Predictions of a model fitted to DFT for known or invented materials (not calculations)

crystal	symmetry	functional	upper limit of the phonon spectrum [cm-1]
TiIr$_3$	#221	ML-r2SCAN meta-GGA	267